Machine-learning estimates, not calculations

According to surrogate HSE, Ga_i diffusion in zircon-type ZrSiO4 (+3 charge state) has a migration barrier of 0.32 eV.

At the ML-predicted HSE level, H_i diffusion in α-quartz silica (-1 charge state) shows a migration barrier of 0.82 eV.

At the ML-HSE level, Zr migration by the vacancy mechanism in C (space group Fd-3m) (diamond-cubic, on C's site, paired with a vacancy of C, charge -2) shows a migration barrier of 8.94 eV.

At the ML-estimated r²SCAN level, As migration by the vacancy mechanism in ZnO (space group P63mc) (wurtzite, on Zn's site, paired with a vacancy of Zn, charge +1) shows a migration barrier of 2.14 eV.

According to surrogate r²SCAN, the platinum–vacancy pair moving on the silicon sublattice in orthorhombic nickel monosilicide has a migration barrier of 1.84 eV.

At the ML-predicted HSE level, the tantalum–vacancy pair moving on the aluminum sublattice in θ-alumina (-1 charge state) shows a migration barrier of 2.77 eV.

According to ML-HSE, Sr_i diffusion in β-silicon nitride (+2 charge state) has a migration barrier of 0.19 eV.

At the estimated HSE level, the potassium–vacancy pair moving on the aluminum sublattice in AlN (aluminum nitride) (-5 charge state) shows a migration barrier of 2.82 eV.

At the ML-predicted r²SCAN level, Sn_i diffusion in GaN (gallium nitride) (neutral) shows a migration barrier of 1.3 eV.

At the estimated r²SCAN level, As_i diffusion in tetragonal strontium titanate (+5 charge state) shows a migration barrier of 1.81 eV.

According to ML-predicted r²SCAN, Ta_i diffusion in AlAs (aluminum arsenide) (+3 charge state) has a migration barrier of 1.91 eV.

According to estimated r²SCAN, Au_i diffusion in bixbyite yttrium oxide (+3 charge state) has a migration barrier of 1.64 eV.

At the ML-r²SCAN level, the chlorine–vacancy pair moving on the oxygen sublattice in MgO (magnesium oxide) (+1 charge state) shows a migration barrier of 4.73 eV.

At the ML-HSE level, Br_i diffusion in rhombohedral yttrium oxyfluoride (-1 charge state) shows a migration barrier of 1.48 eV.

According to ML-r²SCAN, the chromium–vacancy pair moving on the copper sublattice in Cu (copper) has a migration barrier of 0.75 eV.

At the ML-r²SCAN level, C_i diffusion in hexagonal lanthanum oxide (neutral) shows a migration barrier of 1.69 eV.

At the ML-r²SCAN level, the tungsten–vacancy pair moving on the iridium sublattice in Ir (iridium) shows a migration barrier of 2.57 eV.

At the ML-HSE level, Fe migration by the interstitial mechanism in GeO2 (space group P3121) (α-quartz, charge +1) shows a migration barrier of 0.23 eV.

At the ML-HSE level, Sb_i diffusion in wurtzite beryllium oxide (neutral) shows a migration barrier of 1.27 eV.

According to estimated r²SCAN, the beryllium–vacancy pair moving on the silicon sublattice in fluorite-type cobalt disilicide has a migration barrier of 1.47 eV.

According to ML-HSE, Li_i diffusion in zincblende zinc sulfide (+1 charge state) has a migration barrier of 0.59 eV.

According to surrogate HSE, C_i diffusion in ZnSe (zinc selenide) (+2 charge state) has a migration barrier of 0.99 eV.

At the ML-r²SCAN level, Be migration by the interstitial mechanism in WSe2 (space group P63/mmc) (bulk 2H, charge +2) shows a migration barrier of 0.84 eV.

According to ML-estimated r²SCAN, Fe_i diffusion in 3C-silicon carbide (+3 charge state) has a migration barrier of 3.05 eV.

At the surrogate r²SCAN level, F migration by the vacancy mechanism in Ni (space group Fm-3m) (fcc, on Ni's site, paired with a vacancy of Ni) shows a migration barrier of 1.01 eV.

According to estimated r²SCAN, Hf_i diffusion in Si (silicon) (+4 charge state) has a migration barrier of 1.53 eV.

According to ML-estimated HSE, Ta_i diffusion in β-gallium oxide (+2 charge state) has a migration barrier of 1.24 eV.

According to surrogate r²SCAN, Ag_i diffusion in monoclinic zirconia (neutral) has a migration barrier of 2.02 eV.

According to ML-estimated HSE, Cd_i diffusion in zircon-type hafnium silicate (neutral) has a migration barrier of 0.34 eV.

At the estimated r²SCAN level, Co_i diffusion in bixbyite scandium oxide (+1 charge state) shows a migration barrier of 1.34 eV.

According to estimated r²SCAN, Ca migration by the interstitial mechanism in MoS2 (space group P63/mmc) (bulk 2H, charge +2) has a migration barrier of 1.35 eV.

According to ML-r²SCAN, In_i diffusion in orthorhombic disilicon dinitride oxide (+3 charge state) has a migration barrier of 0.93 eV.